| Formula | Space group | Functional | Result |
|---|---|---|---|
| AuCo3Cu4Si14 | Immm | ML-r²SCAN | Young's modulus 169 GPa |
| Ca₂Pd₆As₅ | I4/mmm, tetragonal | ML-r²SCAN | permittivity at 633 nm (ε2) 11.8 |
| Tb₂Ti₄Nb₂Bi₆O₂₅ | P1, triclinic | ML-r²SCAN | distance to the next valence band 0.020 eV |
| WP | P4/nmm, tetragonal | ML-r²SCAN+rVV10 | cohesive energy with spin-orbit coupling 6.05 eV/atom |